# Surrogate-model predictions for real and hypothetical materials

ML-DFT (r2SCAN) gives La2ScSi2 in P4/mbm, tetragonal a permittivity at 633 nm (ε2) of 18.8.
ML-DFT (r2SCAN) gives Hf9Zr15V24Sn4 in R3m a permittivity at 633 nm (ε2) of 24.8.
ML-DFT (r2SCAN) gives Ba3Mg8Al3 in Immm a permittivity at 633 nm (ε2) of 19.3.
ML-DFT (r2SCAN) gives Ni9Zn2Te in P4/mmm, tetragonal a permittivity at 633 nm (ε2) of 22.9.
ML-DFT (r2SCAN) gives Ga2Cu3 in P2/c, monoclinic a permittivity at 633 nm (ε2) of 21.6.
ML-DFT (r2SCAN) predicts that Mg6Pd5Sn in Immm has a permittivity at 633 nm (ε2) of 10.5.
ML-DFT (r2SCAN) gives LaAgCu2 in Fm-3m, cubic a permittivity at 633 nm (ε2) of 12.3.
ML-DFT (r2SCAN) gives HfNi2MgN in P4/mmm, tetragonal a permittivity at 633 nm (ε2) of 13.6.
ML-DFT (r2SCAN) predicts that Ni2RhPd2 in R-3m, rhombohedral has a permittivity at 633 nm (ε2) of 23.5.
ML-DFT (r2SCAN) predicts that Ti4Ga10Cu6Ni5 in Immm has a permittivity at 633 nm (ε2) of 21.6.
ML-DFT (r2SCAN) gives AlV2Cu5Au3 in Cm, monoclinic a permittivity at 633 nm (ε2) of 24.3.
ML-DFT (r2SCAN) gives NiCuAuZn in F-43m, cubic a permittivity at 633 nm (ε2) of 16.2.
ML-DFT (r2SCAN) predicts that Ba8PAu4 in R-3m, rhombohedral has a permittivity at 633 nm (ε2) of 6.3.
ML-DFT (r2SCAN) predicts that Hf3RhPd8 in R-3m, rhombohedral has a permittivity at 633 nm (ε2) of 23.5.
ML-DFT (r2SCAN) gives V2Te3 in P3 a permittivity at 633 nm (ε2) of 10.1.
ML-DFT (r2SCAN) predicts that GaSi3Te4Pd2Pt6 in P-3m1, trigonal has a permittivity at 633 nm (ε2) of 19.1.